Rough figures, taken from calculations and perturbed at random.

For reference, the approximate r²SCAN transition level above valence band (0/-1) for a nearest-neighbor Hf_Si–F_i pair in α-quartz SiO2 (P3_221) (remark: the host may rearrange around Hf_Si–F_i(0); Hf_Si–F_i can rearrange into a lower defect) is 1.12 eV.
System: a nearest-neighbor La_Al–Zn_Al pair in alpha-Al2O3 (R-3c) (remark: La_Al–Zn_Al(+3) may not be converged; the host may rearrange around La_Al–Zn_Al(+2); the host may rearrange around La_Al–Zn_Al(+3)); functional: approximate PBE0; transition level above valence band (+3/+2): 0.65 eV.
Approximate HSE predicts the transition level above valence band (0/-1) for a nearest-neighbor Al_Y–Zr_Y pair in cubic Y2O3 to be 5.81 eV.
For As on N's site next to S on N's site in wurtzite GaN (P63mc), we find the approximate HSE transition level above valence band (+2/+1) to be about 0.6 eV.
Approximate PBE0 | a vacancy of B next to interstitial H in BN (F-43m) | transition level above valence band (-1/-2) | 2.64 eV
Result for a nearest-neighbor Al_Si–F_i pair in low quartz (SiO2) (remark: Al_Si–F_i(0) can rearrange into a lower defect; Al_Si–F_i can rearrange into a lower defect), approximate HSE level, transition level above valence band (0/-1): about 3.21 eV.
With the approximate HSE functional, the transition level above valence band (+1/-1) for Sn on In's site next to a vacancy of Zn in InGaZnO4 (P2/m, an ordered alloy) (remark: the host may rearrange around Sn_In–v_Zn(+1); Sn_In–v_Zn can rearrange into a lower defect) works out to about 1.2 eV.
Approximate PBE0 puts the transition level above valence band (-2/-3) for a nearest-neighbor Ca_Hf–Ti_Hf pair in monoclinic HfO2 (P2_1/c) at 4.63 eV.
